ScGa2AlS6 [No. 15], N at the S position (N_{S}), in the growth that favours it most
functional: ML-r²SCAN+rVV10 with HSE06 band edges
remark: further charges may be stable
defect formation energy with EF halfway between the VBM and CBM: 1.45 eV

Sc8Al9In4Ge3Pt16 [No. 164]
functional: ML-r2SCAN meta-GGA
bulk modulus: 142 GPa

Ta21.7Ge3.3Ti2.7Hf2.1O70.3 glass
functional: ML-r²SCAN+rVV10
remark: a learned potential made the glass
ΔEf: -2.96 eV/atom

Ho3ScB4O12 [No. 1]
functional: ML-r²SCANh
static k value: 11.0

(211) SmAu2Ga surface [No. 225]
functional: ML-GGA-PBEsol
work function φ: 3.66 eV

Rb2CeYSe4 [No. 164]
functional: ML-HSE06 hybrid DFT
predicted band gap: 2.82 eV

(100) HfCO4 surface [No. 141]
functional: ML-r²SCAN+rVV10
ionisation energy: 7.71 eV

CsKSc2Te4 [No. 15]
functional: ML-HSE06 hybrid DFT
predicted band gap: 1.74 eV

potassium in titanium at 550 K
functional: ML-r2SCAN meta-GGA
Gibbs energy of GB segregation: -0.53 eV

WS2 monolayer in contact with ZrSiTe
functional: ML-r²SCAN+rVV10
energy per unit area to separate the interface into unrelaxed slabs: 0.28 J/m2

Sr2Lu4Si9CAs16 [No. 8]
functional: ML-r2SCAN meta-GGA
predicted band gap: 0.44 eV

non-crystalline iron-titanium-copper-phosphorus (61 at.% Fe, 16 at.% Ti, 8 at.% Cu and 15 at.% P)
functional: ML-r2SCAN meta-GGA
remark: a learned potential made the glass; the modulus is about 15% above a fully relaxed glass's
Young's modulus of elasticity: 136 GPa

aluminum-nitrogen-hydrogen glass (43 at.% Al, 26 at.% N and 31 at.% H, mass density 2.331 g cm⁻³)
functional: ML-r²SCAN+rVV10
remark: a learned potential made the glass
ΔEf: -1.11 eV/atom

ZrO2/crystalline Mo3VC4 interface, with 7 interfacial O atoms per nm²
functional: ML-r2SCAN meta-GGA
remark: a learned potential made the glass; this method failed a lab check
effective metal work function: 4.41 eV

Al2O3/crystalline PtW interface
functional: ML-r2SCAN meta-GGA
remark: a learned potential made the glass; this method failed a lab check
effective metal work function: 4.87 eV

GaSb [No. 216], Mg at the Ga position (Mg_{Ga})
functional: ML-DD-RSH-CAM
remark: further charges may be stable
acceptor level (0/-) above Ev: 0.00 eV